| crystal | space group | theory | predicted excess of the optical onset over the energy gap [eV] |
|---|---|---|---|
| PuLaLi2S4 | No. 10 | ML-r2SCAN shifted to the HSE06 gap | 0.19 |
| MoLi4O5 | No. 15 | ML-r2SCAN shifted to the HSE06 gap | 0.16 |
| MoVLiF6 | No. 12 | ML-r2SCAN+U shifted to the HSE06 gap | 0.21 |
| K2CaWO10P2 | No. 92 | ML-r2SCAN shifted to the HSE06 gap | 0.05 |
| MoCrBaO6 | No. 5 | ML-r2SCAN+U shifted to the HSE06 gap | 0.08 |
| Rb2CsIBr8 | No. 2 | ML-r2SCAN+rVV10 shifted to the HSE06 gap | 0.11 |
| K3Rb3Te4Au2 | No. 1 | ML-r2SCAN+rVV10 shifted to the HSE06 gap | 0.28 |
| InRa2FeO5 | No. 46 | ML-r2SCAN shifted to the HSE06 gap | 0.57 |
| C8H18I2N2O2Zn | P-1 | ML-r2SCAN+rVV10 shifted to the HSE06 gap | 0.11 |
| CsScGeS3 | P21/m | ML-r2SCAN+rVV10 shifted to the HSE06 gap | 0.11 |
| C5H5ClCuN2O3 | No. 15 | ML-r2SCAN+rVV10 shifted to the HSE06 gap | 0.06 |
| Ti6CaBa2O6N6 | No. 148 | ML-r2SCAN shifted to the HSE06 gap | 0.27 |
| C2H7B7ClIP2 | No. 14 | ML-r2SCAN+rVV10 shifted to the HSE06 gap | 0.11 |
| Zn2AuO4H | No. 4 | ML-r2SCAN shifted to the HSE06 gap | 0.42 |
| B9H21O4Hf | No. 173 | ML-r2SCAN+rVV10 shifted to the HSE06 gap | 0.06 |
| Be5P3O12Cl | No. 12 | ML-r2SCAN shifted to the HSE06 gap | 0.58 |
| Y2MoO10Te2 | No. 2 | ML-r2SCAN shifted to the HSE06 gap | 0.12 |
| BiAl5PaCa2P7 | No. 12 | ML-r2SCAN+rVV10 shifted to the HSE06 gap | 0.37 |
| GaBrH | No. 12 | ML-r2SCAN+rVV10 shifted to the HSE06 gap | 0.12 |
| KCdYB6O12 | R3 | ML-r2SCAN shifted to the HSE06 gap | 0.60 |
| P28H26N4O4 | No. 2 | ML-r2SCAN+rVV10 shifted to the HSE06 gap | 0.11 |
| U3CsO9 | No. 65 | ML-r2SCAN+U shifted to the HSE06 gap | 0.78 |
| LiGe3H6C7N6 | No. 41 | ML-r2SCAN+rVV10 shifted to the HSE06 gap | 0.17 |
| MoLi3Na4O8 | No. 166 | ML-r2SCAN+U shifted to the HSE06 gap | 0.11 |